## cubic BaZn6Ge6Ir6 (I-43m)
ML-DFT-r2SCAN results
predicted band gap: 0.00 eV

## orthorhombic InB2N3 (Cmc21)
ML-DFT-HSE06 results
predicted band gap: 3.72 eV

## ZrSe2(0001) (P-3m1) grown on LaSe(100) (Fm-3m)
ML-r²SCAN+rVV10 results
remark: this method failed a lab check
work of separation (WoS): 1.33 J/m^2

## triclinic Hg3Re8Se16(01-1) (P-1)
ML-r²SCAN+rVV10 results
ionization potential (IP): 5.17 eV

## cubic YCoTe (F-43m)
ML-DFT-HSE06 results
high-frequency dielectric constant: 14.0

## monoclinic Ti2RhPt(10-1) (C2/m)
ML-DFT-r2SCAN results
work function: 4.05 eV

## tetragonal La2Zn3InAl4 (I4mm)
ML-DFT-r2SCAN results
bulk modulus K: 75 GPa

## melt-quenched amorphous In0.38Al0.32Ca0.18Ga0.12O1.41
ML-r²SCAN+rVV10 results
remark: a learned potential made the glass
modulus of elasticity in tension: 105 GPa

## amorphous Ti45Zr22Si33
ML-DFT-r2SCAN results
remark: a learned potential made the glass
mass density (ρ): 4.91 g/cm^3

## melt-quenched amorphous silicon scandium oxynitride (Si0.87Sc0.13O1.267N0.445)
an ML model of a learned potential results
mass density (ρ): 2.63 g/cm^3

## Tl(As4O6)(BF4) (F-43m)
ML-DFT-r2SCAN results
optical dielectric constant calculated with r2SCAN: 2.71

## ZrAl4NiPt4 (P4/mbm)
ML-DFT-r2SCAN results
intraband plasma frequency: 4.60 eV